Within ML-r²SCAN+U, Se4MoO12 (P1) is found to have an electron effective mass of 6.1 m_e.
A neutral Cd vacancy in Cd4SSe3 (Pmm2) (Cd-rich) was studied in ML-r²SCAN+rVV10, where its formation energy E_f equals 3.61 eV.
Within ML-r²SCAN+rVV10 with HSE06 band edges, Os(0001) in contact with orthorhombic perovskite-structured LaInO3(001) is found to have an electron barrier height of 1.58 eV.
Within an ML model of a learned potential, a-Al0.5Si0.36Y0.14OxNy (N/(N+O) = 0.11) is found to have a density (d) of 3.10 g/cc.
Zn2NdMoO6 (No. 2) was studied in ML-r²SCAN+U, where its electron effective mass equals 3.3 m_e.
Within ML-r²SCAN+rVV10, Fr6Cs3Gd2YBr18 (No. 225) is found to have a predicted bandgap energy of 3.65 eV.
The In_Sn + Sn_In antisite pair in Sn5In7 (No. 12) (charge: 0) was studied in ML-r²SCAN+rVV10, where its total energy change on exchanging the positions of two nearby atoms equals -0.03 eV.
Within ML-HSE06, Rb2MoO3(CO3) (No. 62) is found to have a predicted bandgap energy of 4.71 eV.
Ba2In2Sn (No. 12) was studied in ML-HSE06, where its predicted bandgap energy equals 0.00 eV.
PdAu2Sb2 (No. 217) was studied in ML-r2SCAN, where its Drude plasma frequency equals 5.09 eV.
Within ML-HSE06, La on Ba's site in BaSnO3 (Pm-3m) (remark: further charges may be stable) is found to have a charge-state transition level (+1/0) referenced to the VBM of 2.53 eV.
Within ML-HSE06, a magnesium-for-sulfur substitution in AgInSeS (No. 9) (remark: further charges may be stable) is found to have a charge-state transition level (0/-1) referenced to the VBM of 1.33 eV.
Within ML-r2SCAN, the (103) surface of LaPt2Si2 (I4/mmm) is found to have a surface energy σ of 1.12 J/m².
amorphous Ti74Al14B12 oxide was studied in ML-r²SCAN with HSE06's shift (remark: a learned potential made the glass; this method failed a lab check), where its predicted optical gap E_opt from Tauc extrapolation equals 4.06 eV.
Within ML-HSE06 with spin–orbit coupling, the junction between GaAs and In0.375Al0.3125Ga0.3125As, pseudomorphic on GaAs(001) (remark: this method failed a lab check) is found to have a conduction band offset ΔE_c (positive if lower in the first layer) of -0.03 eV.
Nb3Te/InP(100) was studied in ML-r2SCAN, where its interfacial energy γ equals -0.09 J/m².
Y3Zr3CuTe2 (No. 189) was studied in ML-r2SCAN, where its shear modulus equals 46.6 GPa.
Within ML-r2SCAN, crystalline CdIr on amorphous Al2O3 (remark: a learned potential made the glass; this method failed a lab check) is found to have an effective work function of the metal on the dielectric of 4.60 eV.
the NiRu–amorphous HfSiO4 interface was studied in ML-r2SCAN (remark: a learned potential made the glass; this method failed a lab check), where its effective work function of the metal on the dielectric equals 4.60 eV.
Within ML-HSE06 with spin–orbit coupling, the junction between AlGaAs (Al fraction 0.5625) and Ge, pseudomorphic on GaAs(001) (remark: this method failed a lab check) is found to have a conduction band offset ΔE_c (positive if lower in the first layer) of -0.26 eV.
Within ML-r2SCAN, C2H2BNF4 (No. 4) is found to have an electron effective mass of 12.6 m_e.
Within ML-HSE06, MgCd2HgSe2O2 (No. 1) is found to have a predicted bandgap energy of 1.07 eV.
Within ML-r²SCAN+rVV10, ML BiOI on a Ti2CCl2 electrode is found to have a work per unit area to rigidly separate the interface of 0.23 J/m².
Gallium vacancy migration in Ta2Nb7Ga35Pd3 (No. 182) (path: the easiest) was studied in ML-r²SCAN on a learned potential's paths, where its E_mig equals 0.50 eV.
a-GeO2-HfO2-Y2O3 (41.9 mol% HfO2 and 4.7 mol% Y2O3, balance GeO2) was studied in ML-r2SCAN (remark: a learned potential made the glass), where its static k value equals 12.3.
Cr2Au2C (No. 164) was studied in ML-r2SCAN, where its E_f equals -0.02 eV per atom.
Within an ML model of a dielectric-dependent hybrid with spin–orbit coupling, the junction between β-(In0.125Ga0.875)2O3 and β-AlIn0.25Ga0.75O3, pseudomorphic on β-Al0.25In0.5Ga1.25O3(001) (remark: this method failed a lab check) is found to have a conduction band offset ΔE_c (positive if lower in the first layer) of 0.62 eV.
Within ML-r2SCAN, the CrTi–amorphous HfO2 interface, with 4.5 interfacial O atoms per nm² (remark: a learned potential made the glass) is found to have an unrelaxed W_ad of 3.72 J/m².
Within ML-r²SCAN+rVV10 with HSE06 band edges, W(110) in contact with matlockite-structured LaOCl(001) is found to have an electron barrier height of 1.59 eV.
BaSr3Y3Zr9Ru4 (No. 44) was studied in ML-r2SCAN, where its Drude plasma frequency equals 2.04 eV.
Within ML-r²SCAN+rVV10, a-Ti0.76Zr0.24O2 (remark: a learned potential made the glass) is found to have a modulus of elasticity of 129 GPa.
Within ML-r2SCAN, PbSm2ZrO7 (No. 74) (remark: without LO-TO splitting) is found to have a highest-frequency Γ mode without LO–TO splitting of 712 cm^-1.